Estimated by a model fitted to DFT

ML-r2SCAN+rVV10 predicts that R-3m B6P(10-11) deposited on F-43m CdS(110) has a work of separation W_sep of 1.82 J m-2.